Estimated by a model fitted to DFT

ZrO2, Lu(Zr) diffusing via V(Zr) [-5], monoclinic; estimated r2SCAN; rate-limiting migration barrier 2.63 eV